Neural-network predictions for possibly hypothetical materials.

compound & space group & case & theory & remark & E_vac − E_VBM [eV] \\
\hline
Ca2BeP2 & Ibam & (010) surface & ML-DFT (r2SCAN) & - & 3.29 \\
magnesium beryllium nitride (MgBe₂N₂) & Cmc2₁, No. 36 & (110) facet & ML-DFT (r2SCAN) & - & 4.82 \\
SrMnZnP2 & P2/m & (11-1) surface & ML-DFT (r2SCAN) & - & 3.71 \\
ordered Cs₀.₃₇₅K₂.₆₂₅As₆P(101̄0) surface & P6₃mc, No. 186 & - & ML-r2SCAN+rVV10 & - & 3.51 \\
K₂UTeO₇(102̄) surface & P2₁/c, No. 14 & - & ML-DFT-PBEsol & - & 4.97 \\
CdS & Fm-3m & (311) surface & ML-DFT (r2SCAN) & - & 5.75 \\
MoO3 & P6 & (10-10) surface & ML-DFT (r2SCAN) & - & 8.38 \\
ordered Mg₀.₅Hg₀.₅In₄TeAs₄(110) surface & Pmm2, No. 25 & - & ML-r2SCAN+rVV10 & - & 5.21 \\
AgSnSbSe₃(010) surface & P2₁/c, No. 14 & - & ML-DFT (r2SCAN) & - & 5.05 \\
cesium silver hafnium telluride (CsAgHfTe₃) & P2₁/m, No. 11 & (101̄) facet & ML-DFT (r2SCAN) & - & 2.31 \\
Tl4SeS5 & Pmmn & (001) surface & ML-DFT (r2SCAN) & - & 4.70 \\
zirconium tin oxide (ZrSn₃O₈) & P2/c, No. 13 & (021) facet & ML-DFT (r2SCAN) & - & 7.41 \\
ordered Mg₀.₆Cd₀.₄O(101̄1) surface & P6₃/mmc, No. 194 & - & ML-DFT (r2SCAN) & - & 4.89 \\
Ba₂SnB₆S₁₃(022̄1) surface & R3, No. 146 & - & ML-DFT (r2SCAN) & - & 5.61 \\
Sm₃BO₆(111) surface & Ia3̄, No. 206 & - & ML-DFT (r2SCAN) & 4f levels left out & 5.45 \\
Ca₆Si₄TePd₃Se₁₀(010) surface & Pmc2₁, No. 26 & - & ML-DFT (r2SCAN) & - & 4.84 \\
sodium silver ruthenium oxide (NaAg₃Ru₄O₁₂) & R3̄m, No. 166 & (101̄4) facet & ML-DFT (r2SCAN) & - & 5.48 \\
tantalum molybdenum rhenium sulfide (TaMo₄ReS₁₂) & P6̄, No. 174 & (101̄0) facet & ML-r2SCAN+rVV10 & - & 5.26 \\
NdRhOSeS(111̄) surface & C2/m, No. 12 & - & ML-DFT (r2SCAN) & 4f levels left out & 4.86 \\
sodium silver oxide (Na₃AgO₂) & Ibam, No. 72 & (112) facet & ML-DFT (r2SCAN) & - & 3.06 \\
vanadium lanthanum copper sulfide (VLaCuS₃) & Pnma, No. 62 & (100) facet & ML-DFT (r2SCAN) & - & 4.30 \\
barium gallium oxide (Ba₅Ga₆O₁₄) & Cmc2₁, No. 36 & (100) facet & ML-r2SCAN+rVV10 & - & 4.53 \\
CdZnBr4 & Pnna & (001) surface & ML-DFT (r2SCAN) & - & 7.46 \\
Ac₂TeSe₂(011̄1) surface & P3̄m1, No. 164 & - & ML-r2SCAN+rVV10 & - & 5.21 \\
thallium erbium iridium sulfide (Tl₃Er₂IrS₆) & C2/m, No. 12 & (101) facet & ML-DFT (r2SCAN) & 4f levels left out & 4.56 \\
Li₄Cu₂Te₂Se(011̄4) surface & P3̄m1, No. 164 & - & ML-DFT (r2SCAN) & - & 4.01 \\
barium mercury tantalum oxide (Ba₃HgTa₂O₉) & P3̄m1, No. 164 & (101̄2) facet & ML-DFT (r2SCAN) & - & 5.75 \\
SrNb₂Cr₆Ag₆S₁₈(011) surface & P2₁/c, No. 14 & - & ML-r2SCAN+rVV10 & - & 5.24 \\
MgMoO4 & P2/c & (100) surface & ML-r2SCAN+rVV10 & - & 7.02 \\
NbIBr₂Cl(101̄) surface & C2/m, No. 12 & - & ML-r2SCAN+rVV10 & - & 6.37 \\
Sr₄GeS₂(112) surface & I4₁/amd, No. 141 & - & ML-DFT (r2SCAN) & - & 2.23 \\
double perovskite Ca₂ScTaO₆(100) surface & - & - & ML-r2SCAN+U & - & 6.29 \\